Approximate values from a learned model for real and hypothetical materials:

formula & symmetry & theory & hole mass (along c) [m_e] \\
\hline
CaTaRh$_{2}$Bi$_{2}$ & Pmn2$_{1}$, #31 & ML-r²SCAN & 0.92 \\
lithium yttrium double tungstate (LiYW$_{2}$O$_{8}$) & P2$_{1}$/m, #11 & ML-r²SCAN & 3.9 \\
C$_{10}$H$_{22}$N$_{4}$O$_{10}$ & C2, #5 & ML-r2SCAN+rVV10 & 7.4 \\
KRbNa$_{4}$Y$_{2}$Cl$_{12}$ & C2, #5 & ML-r2SCAN+rVV10 & 8.0 \\
GaGeMoTe$_{6}$ & P4$_{2}$nm, #102 & ML-r2SCAN+U & 1.47 \\
NaLiY2F8 & Cmcm & ML-r²SCAN & 6.3 \\
LiNiCl$_{3}$ & P4/mbm, #127 & ML-r2SCAN+U & 3.0 \\
cadmium tellurite (CdTeO$_{3}$) & Pnma, #62 & ML-r2SCAN+U & 3.0 \\
MgMo$_{6}$O$_{12}$ & Pmc2$_{1}$, #26 & ML-r²SCAN & 10.7 \\
La$_{2}$AcCuS$_{5}$ & Cmcm, #63 & ML-r²SCAN & 1.13 \\
Sr$_{2}$U$_{2}$N$_{5}$ & Ima2, #46 & ML-r²SCAN & 8.5 \\
NaGaSb$_{4}$ & Pnma, #62 & ML-r2SCAN+rVV10 & 0.54 \\
GdY$_{3}$O$_{4}$Cl$_{4}$ & Pmm2, #25 & ML-r2SCAN+rVV10 & 4.9 \\
AgScO2 & P-421m & ML-r2SCAN+rVV10 & 1.51 \\
Ba$_{2}$FeYTe$_{5}$ & Cmc2$_{1}$, #36 & ML-r2SCAN+rVV10 & 1.59 \\
Cs$_{3}$Pr$_{3}$CeS$_{8}$ & R-3m, #166 & ML-r2SCAN+rVV10 & 7.1 \\
NiZr(BO$_{3}$)$_{2}$ & R-3, #148 & ML-r2SCAN+U & 3.9 \\
BaNb$_{2}$O$_{3}$(AsO$_{4}$)$_{2}$ & C2/c, #15 & ML-r²SCAN & 3.1 \\
AlZnP2N5 & No. 8 & ML-r²SCAN & 1.77 \\
Mg$_{4}$Zn$_{3}$O$_{7}$ & P6$_{3}$, #173 & ML-r²SCAN & 3.3 \\
BaGeN$_{2}$ & Cmce, #64 & ML-r²SCAN & 1.26 \\
Sr2LaBiO6 & R-3 & ML-r²SCAN & 3.2 \\
AcAlNpO$_{6}$ & P312, #149 & ML-r²SCAN & 17.6 \\
Cu$_{2}$CdBr$_{4}$ & P-42m, #111 & ML-r2SCAN+rVV10 & 3.4 \\